Compound; Method; n-type Schottky barrier [eV]
film of CuAu(101) on BaWO₄(001) (scheelite type); ML-r2SCAN+rVV10 with HSE06 band edges; 2.4